Output of a DFT surrogate for materials that may not exist.

When the HgIn(112̄0) (R3̄m)/TlSbTe₂(101̄4) (R3̄m) interface is calculated with ML-r2SCAN+rVV10 (remark: this method failed a lab check), the work of separation is 0.66 J/m². We ran ML-HSE06 on Bi₂SnS₅ (space group C2/c) and found that its static dielectric constant is 45.8.